Estimated by a model fitted to DFT

ML-estimated r²SCAN+rVV10 predicts that Pt3Si(11-1) deposited on Si2N2O(100) (remark: this method failed a lab check: work of separation) has an ideal work of separation (W_sep) of 2.71 J/m2. ML-estimated r²SCAN+rVV10 predicts that R3m KBrO3(11-20) on C2221 BaNb2O6(010) has an ideal work of separation (W_sep) of 0.71 J/m2. ML-estimated r²SCAN+rVV10 gives ScGe(010) deposited on TaRu(110) an ideal work of separation (W_sep) of 3 J/m2. ML-estimated r²SCAN+rVV10 predicts that P63/mmc Tm(0001) on Pm-3m RuAl(110) has an ideal work of separation (W_sep) of 3.94 J/m2.